Estimates, from a fitted model

For each compound: ML-estimated direct band gap [electronvolts]; ML-estimated enthalpy of formation [eV atom⁻¹]; ML-estimated volume per atom [Å³/atom]
Zn₃Te₂Br₂ [I2₁3, #199]: 2.89 -0.8 28.4
Sn₀.₇Ti₀.₃O₂: 3.82 -2.3 11.40
Au₃Bi₄Ag₅I₂₆: 1.49 -0.31 37.2
Ag4SeO: 0.78 -0.20 17.65
PdRb₂N₂: 1.87 -0.19 22.8
InAlK₂Te₄: 2.05 -0.9 33.2
Pt₆Ta₄SrS₁₇: 1.17 -0.9 20.4
LaSb₀.₉₂P₀.₀₈Se₂O: 0.73 -1.8 23.8
Al₀.₉Ga₁.₁Te₃: 1.38 -0.60 31.3
AlZnAgSe₃: 2.39 -0.77 23.6
MnAl2Te4 [I-42m]: 1.97 -0.59 31.0
ZnAl0.9Fe1.1O4: 2.83 -2.3 10.17
Nb₀.₅Ti₀.₅N₀.₅O₁.₅ [P2₁/c, #14]: 2.55 -2.6 10.56
Co₁₂BaO₁₉: 1.19 -1.4 9.65
Ga₀.₅Fe₁.₅O₃: 2.60 -1.8 10.29
RbScHgS₃: 2.87 -1.4 24.9
WBeSCl₆: 2.99 -1.1 25.7
Na₂SrGeSe₄: 2.60 -1.3 26.2
La₀.₄₇Bi₁.₅₃S₃: 1.35 -0.79 25.3
WZr₃S₈: 1.08 -1.5 21.0
thulium(III) telluride: 1.08 -1.5 32.7
Tb2Se3: 1.33 -2.1 24.7
BaErAgSe3 [Pnma]: 2.33 -1.7 26.4
IrSi₃O₃: 2.77 -1.9 13.22